monoclinic LiInW₂O₈ in C2/c, Na substituting for Li (Na_Li)
functional: ML-r2SCAN, against HSE06's band edges
defect's deepest level, from the nearer band edge: 0.7 eV

cubic In₄GeS₄ in Pa-3, Ni substituting for In (Ni_In)
functional: ML-r2SCAN, against HSE06's band edges
defect's deepest level, from the nearer band edge: 0.9 eV

BaTiO3 in P4mm, Y on Ti's site
functional: ML-r2SCAN, against HSE06's band edges
defect's deepest level, from the nearer band edge: 0.35 eV

orthorhombic SrO₃ in Aea2, Na substituting for Sr (Na_Sr)
functional: ML-r2SCAN, against HSE06's band edges
defect's deepest level, from the nearer band edge: 1.5 eV

MnAu3(IO3)6 in P-1, interstitial Cl
functional: ML-r2SCAN, against HSE06's band edges
defect's deepest level, from the nearer band edge: 0.9 eV

alumotantite (AlTaO₄), Ti substituting for Al (Ti_Al)
functional: ML-r2SCAN, against HSE06's band edges
defect's deepest level, from the nearer band edge: 1.2 eV

Cu2HgSiTe3S in Cm, interstitial Zn
functional: ML-r2SCAN+rVV10, against HSE06's band edges
defect's deepest level, from the nearer band edge: 0.25 eV

orthorhombic MoO₃ in Pnma, Ta substituting for Mo (Ta_Mo)
functional: ML-r2SCAN, against HSE06's band edges
defect's deepest level, from the nearer band edge: 1.4 eV

orthorhombic HgZn₂Be₃Te₆ in Pmc2₁, interstitial N atom (Nᵢ)
functional: ML-r2SCAN, against HSE06's band edges
defect's deepest level, from the nearer band edge: 0.6 eV

rhombohedral ZnAlSbTe in R3m, interstitial Na atom (Naᵢ)
functional: ML-r2SCAN, against HSE06's band edges
defect's deepest level, from the nearer band edge: 0.28 eV

monoclinic Bi₂O₂(SeO₄) in C2/c, interstitial N atom (Nᵢ)
functional: ML-r2SCAN, against HSE06's band edges
defect's deepest level, from the nearer band edge: 1.8 eV